LaScO3/PbZrO3 interface, strained to KTaO3 (001) / an ML model of a dielectric-dependent hybrid + spin-orbit coupling (remark: this method failed a lab check) / conduction band offset of PbZrO3 with respect to LaScO3 -2.3 eV
BaTiO3/LaAlO3 interface, strained to CaZr0.5Ge0.5O3 (001) / an ML model of a dielectric-dependent hybrid + spin-orbit coupling (remark: this method failed a lab check) / conduction band offset of LaAlO3 with respect to BaTiO3 2.1 eV
Y0.5Bi0.5GaO3/KTaO3 on YAl0.25Lu0.75O3(001) / an ML model of a dielectric-dependent hybrid + spin-orbit coupling (remark: this method failed a lab check) / conduction band offset of KTaO3 with respect to Y0.5Bi0.5GaO3 -1.2 eV
Ba0.5Sr0.5Sn0.25Ge0.75O3/KNbO3 interface, strained to PrScO3 (001) / an ML model of a dielectric-dependent hybrid + spin-orbit coupling (remark: this method failed a lab check) / conduction band offset of KNbO3 with respect to Ba0.5Sr0.5Sn0.25Ge0.75O3 0.8 eV
LaScO3/BaHf0.25Zr0.75O3 interface, strained to Sr0.5Pb0.5SnO3 (001) / an ML model of a dielectric-dependent hybrid + spin-orbit coupling (remark: this method failed a lab check) / conduction band offset of BaZr0.75Hf0.25O3 with respect to LaScO3 -1.3 eV
Na0.5K0.5SbO3/CaHfO3 interface, strained to SrHf0.25Ge0.75O3 (001) / an ML model of a dielectric-dependent hybrid + spin-orbit coupling (remark: this method failed a lab check) / conduction band offset of CaHfO3 with respect to K0.5Na0.5SbO3 3.9 eV
NaSbO3/Sr0.5Ca0.5Sn0.25Ti0.75O3 interface, strained to SrSn0.5Ti0.5O3 (001) / an ML model of a dielectric-dependent hybrid + spin-orbit coupling (remark: this method failed a lab check) / conduction band offset of Sr0.5Ca0.5Sn0.25Ti0.75O3 with respect to NaSbO3 1.5 eV
BaSnO3/KNb0.25Ta0.75O3 interface, strained to CaZr0.5Ge0.5O3 (001) / an ML model of a dielectric-dependent hybrid + spin-orbit coupling (remark: this method failed a lab check) / conduction band offset of KTa0.75Nb0.25O3 with respect to BaSnO3 0.1 eV
β-Ga0.5Al1.5O3/β-Ga2O3 interface, strained to β-Al0.5Ga1.5O3 (001) / an ML model of a dielectric-dependent hybrid + spin-orbit coupling (remark: this method failed a lab check) / conduction band offset of β-Ga2O3 with respect to β-Al1.5Ga0.5O3 -1.3 eV
PbTi0.75Hf0.25O3/LaScO3 interface, strained to BaSnO3 (001) / an ML model of a dielectric-dependent hybrid + spin-orbit coupling (remark: this method failed a lab check) / conduction band offset of LaScO3 with respect to PbHf0.25Ti0.75O3 2.7 eV
K0.5Na0.5Ta0.5Nb0.5O3/CaHfO3 interface, strained to GdScO3 (001) / an ML model of a dielectric-dependent hybrid + spin-orbit coupling (remark: this method failed a lab check) / conduction band offset of CaHfO3 with respect to K0.5Na0.5Ta0.5Nb0.5O3 3.0 eV
β-AlGa0.5In0.5O3/β-Al0.5In0.25Ga1.25O3 interface, strained to β-Ga2O3 (010) / an ML model of a dielectric-dependent hybrid + spin-orbit coupling (remark: this method failed a lab check) / conduction band offset of β-Al0.5In0.25Ga1.25O3 with respect to β-AlIn0.5Ga0.5O3 0.2 eV
PbTi0.5Zr0.5O3/BaTi0.75Zr0.25O3 interface, strained to GdScO3 (001) / an ML model of a dielectric-dependent hybrid + spin-orbit coupling (remark: this method failed a lab check) / conduction band offset of BaZr0.25Ti0.75O3 with respect to PbZr0.5Ti0.5O3 -0.7 eV
KSb0.75Nb0.25O3/LaGa0.75Al0.25O3 interface, strained to BaHf0.25Ge0.75O3 (001) / an ML model of a dielectric-dependent hybrid + spin-orbit coupling (remark: this method failed a lab check) / conduction band offset of LaAl0.25Ga0.75O3 with respect to KNb0.25Sb0.75O3 3.1 eV
Na0.5Ag0.5SbO3/LaScO3 on SrTiO3(001) / an ML model of a dielectric-dependent hybrid + spin-orbit coupling (remark: this method failed a lab check) / conduction band offset of LaScO3 with respect to Na0.5Ag0.5SbO3 3.9 eV
BiScO3/Y0.5La0.5ScO3 interface, strained to KTaO3 (001) / an ML model of a dielectric-dependent hybrid + spin-orbit coupling (remark: this method failed a lab check) / conduction band offset of La0.5Y0.5ScO3 with respect to BiScO3 1.9 eV